Estimates, from a fitted model

# ML-estimated bulk modulus B [GPa]; ML-estimated enthalpy of formation [eV atom⁻¹]; ML-estimated volume per atom V₀ [Å³]; ML-estimated Debye temperature θ_D [K]
copper ruthenium oxide Cu2RuO4 = 162, -0.92, 10.6, 377
Mg0.99Mn0.01O2H2 = 40.8, -1.92, 8.2, 576
erbium scandium oxide ErScO3 = 177, -3.94, 12.2, 512
barium hafnium fluoride BaHfF6 = 50, -4.14, 14.6, 269
KOsO3 = 138, -1.47, 12.7, 414
TeI2O6 = 36.5, -0.62, 16.2, 236
Na0.37Ca0.46Mg0.63Ti0.54Si2O6 = 118, -3.16, 11.5, 656
Ir-Ru compound Ir0.56Ru0.44 = 333, -0.03, 13.9, 460